The (114) surface of Zr3Ni8Zn (space group I-4m2) was studied in ML-DFT (r2SCAN), where its specific surface energy equals 2.2 J/m².
Within ML-DFT (r2SCAN), the (100) facet of dizirconium carbide (space group P4₂/mnm) is found to have a specific surface energy of 2.2 J/m².
Within ML-r2SCAN+rVV10, the (001) facet of ZnHgCd₂Se₄ (space group I-42m) is found to have a specific surface energy of 0.5 J/m².
The (10-1) facet of Cs₂TaCl₄F₂ (space group C2/m) was studied in ML-r2SCAN+rVV10, where its specific surface energy equals 0.2 J/m².
The (001) facet of La₂SiO₄Se (space group Pbcm) was studied in ML-DFT (r2SCAN), where its specific surface energy equals 0.8 J/m².
The (010) surface of RbRhTeO4 (space group Cc) was studied in ML-DFT (r2SCAN), where its specific surface energy equals 0.5 J/m².
Within ML-DFT (r2SCAN), the (11-1) surface of Ti8Ir2Ga (space group C2/m) is found to have a specific surface energy of 2.1 J/m².
The (100) facet of Bi₂CdCaO₄BrCl (space group Pm) was studied in ML-r2SCAN+rVV10, where its specific surface energy equals 0.5 J/m².